Output of a DFT surrogate

| Compound | Theory | Density [g/cm³] |
|---|---|---|
| amorphous Ge48S42As10 | an ML model of a learned potential | 3.78 |
| amorphous SiO2-Ta2O5-La2O3 (23.1 mol% Ta2O5 and 5.1 mol% La2O3, balance SiO2) | an ML model of a learned potential | 4.31 |